compound, symmetry, theory, remark, result
a-Pb0.38Si0.29Hf0.24Zr0.09O1.62, -, ML-r²SCAN with HSE06's shift, a learned potential made the glass; this method failed a lab check, predicted Eg (Tauc) 3.88 eV
trigonal Y2Ga7(0001) surface, P-3m1, ML-DFT-r2SCAN, -, CO adsorption energy using the regularized-restored SCAN (r²SCAN) functional -0.77 eV